Surrogate-model predictions for possibly hypothetical materials (not first-principles results):

With ML-DFT-r2SCAN, we obtain for orthorhombic VAgBiS4O13 (C2221) (remark: without LO-TO splitting) a top zone-centre optical mode of 1225 cm-1.